Estimated by a model fitted to DFT

zinc-blende GaAs, nearest-neighbor pair of a K_i interstitial and substitutional Ti on the Ga sublattice / ML-HSE06 (remark: shallow levels aren't counted) / distance of the +2/+1 level below the conduction band 0.99 eV
monoclinic HfO2 (space group P21/c), Be_Hf-Se_O pair / ML-estimated HSE06 (remark: shallow levels aren't counted) / +2/0 thermodynamic level (from VBM) 2.27 eV
2H-MoS2 (space group P63/mmc), N_S-Sr_Mo pair / ML-HSE06 / neutral binding energy 0.94 eV
alpha-Al2O3, nearest-neighbor pair of an extra, interstitial Co atom and substitutional Y on the Al sublattice / ML-predicted HSE06 (remark: shallow levels aren't counted) / ε(+2/+1) referenced to the valence band edge 3.29 eV
diamond, extra K atom between lattice sites with Cu substituting for C as its nearest neighbour / estimated HSE06 / binding energy of the complex formed via Cu_C(0) + K_i(+1) → Cu_C–K_i(+1) 1.66 eV
zinc-blende InP (space group F-43m), As_In-Sn_In complex / ML-HSE06 / energy lowering upon pairing, As_In(+1) + Sn_In(+1) → As_In–Sn_In(+2) -0.23 eV
4H-SiC, complex of a single Sc atom replacing Si and a single Ga atom replacing C at nearest-neighbour separation / ML-HSE06 / binding energy evaluated at mid-gap -0.12 eV
wurtzite GaN, Cu in place of one Ga atom paired with an Y_Ga substitution / ML-estimated HSE06 / neutral complex dissociation energy 0.17 eV
beta-Si3N4 (space group P63/m), single Ga atom replacing N next to Mn at an interstitial site / ML-predicted HSE06 / energy gain upon Ga_N(0) + Mn_i(0) → Ga_N–Mn_i(0) 1.5 eV
Hf0.5Zr0.5O2 in hafnia's polar orthorhombic form, with Hf and Zr in alternate (001) planes, Ta atom at an interstitial site, q = +2 / estimated HSE06 / migration barrier 2.34 eV
quartz-type GeO2, Na at a site normally held by Ge as a nearest neighbour of a single N atom replacing O / ML-predicted HSE06 (remark: shallow levels aren't counted) / 0/-1 charge-state transition energy above the VBM 2.55 eV
CaF2 (space group Fm-3m), migration of interstitial Cr, fluorite-type, charge +3 / surrogate r2SCAN / diffusion barrier 2.46 eV
bulk hexagonal BN, Be_B-Li_B complex / ML-HSE06 / complex binding energy, Be_B(-1) + Li_B(-1) → Be_B–Li_B(-2) -0.26 eV
InGaZnO4 (space group P2/m), Ag on Ga's site next to Mg on Ga's site, an ordered alloy / ML-HSE06 / defect-pair binding energy for Ag_Ga(-1) + Mg_Ga(-1) → Ag_Ga–Mg_Ga(-2) -0.19 eV
GaSb (space group F-43m), W migration by the vacancy mechanism, zinc-blende, on Ga's site, paired with a vacancy of Ga, charge +1 / surrogate r2SCAN / kinetic barrier to long-range diffusion 1.9 eV
silicon, La occupying one Si site adjacent to Au at a site normally held by Si / ML-estimated HSE06 / binding energy with the Fermi level at the conduction band's bottom 1.15 eV
cubic Y2O3, Zr_Y-Ni_i complex / ML-HSE06 (remark: shallow levels aren't counted) / E_C − ε(-1/-2) 0.03 eV
LiTaO3 (space group R3c), diffusing Ge interstitials, q = 0, rhombohedral / ML-predicted HSE06 / migration barrier 0.84 eV
tungstenite (WS2) (space group P63/mmc), substitutional Ga on the W sublattice paired with Sb replacing a W atom / surrogate HSE06 / binding energy of the complex formed via Ga_W(0) + Sb_W(-1) + h⁺ → Ga_W–Sb_W(0) 0.19 eV
GaP (space group F-43m), Ni on interstitial sites carrying total charge +1, zinc-blende / surrogate HSE06 / rate-limiting migration barrier 0.41 eV
hafnon, HfSiO4, Sc on interstitial sites, q = +3 / ML-r2SCAN / migration enthalpy 0.88 eV
monoclinic ZrO2, Ge on Zr's site next to Zn on Zr's site / ML-predicted HSE06 / fixed-charge binding energy (q = -4) -0.3 eV
rock-salt MgO, Ni_Mg-Zr_Mg pair / ML-estimated HSE06 / binding energy of the complex formed via Ni_Mg(0) + Zr_Mg(+2) → Ni_Mg–Zr_Mg(+2) 0.06 eV
diamond-cubic Ge, nearest-neighbour pair of Ga substituting for Ge and the Te-on-Ge substitution / ML-HSE06 / complex binding energy, Ga_Ge(-1) + Te_Ge(+2) → Ga_Ge–Te_Ge(+1) 0.83 eV
α-quartz SiO2 (space group P3221), Ca on Si's site next to Re on Si's site / ML-predicted HSE06 / binding energy (positive if they attract) (Ca_Si(0) + Re_Si(+1) → Ca_Si–Re_Si(+1)) 2.5 eV
CdTe (space group F-43m), Ge migration by the vacancy mechanism, zinc-blende, on Cd's site, paired with a vacancy of Cd, charge 0 / ML-estimated HSE06 / energy barrier for diffusion (excluding formation) 1.94 eV
monoclinic Ga2O3, 1NN complex of Mo at a site normally held by Ga with Cl substituting for O / ML-HSE06 (remark: shallow levels aren't counted) / +3/+2 thermodynamic level below the CBM 2.59 eV
SnO (space group P4/nmm), vacancy-mediated S_O (V_O partner) carrying total charge 0, tetragonal / estimated HSE06 / migration barrier 2.2 eV
wurtzite ZnO, N_O-Sr_Zn pair / ML-predicted HSE06 / binding energy (positive if they attract) (between neutral defects) 0.11 eV
cubic BAs (space group F-43m), single K atom replacing B directly beside Hf on the B sublattice / estimated HSE06 / binding energy of the neutral pair 1.62 eV
bixbyite In2O3 (space group Ia-3), As on O's site next to Sc on In's site / ML-predicted HSE06 / binding energy (positive if they attract) (As_O(+5) + Sc_In(0) → As_O–Sc_In(+5)) 0.49 eV
copper oxide (Cu2O) (space group Pn-3m, no. 224), vanadium hopping between interstitial positions, cuprite, q = +2 / ML-estimated r²SCAN / migration barrier 0.74 eV